Calculated results with some random noise added

m-HfO2, Nb–H complex (Nb_Hf–H_i); approximate HSE; (+/2+) charge transition level above the VBM: 3.62 eV